At the ML-r2SCAN+rVV10 with HSE06 band edges level, P4/nmm SrHCl(001) on Pnma YScO3(001) shows a valence-band edge of SrHCl above that of YScO3 of -0.18 eV.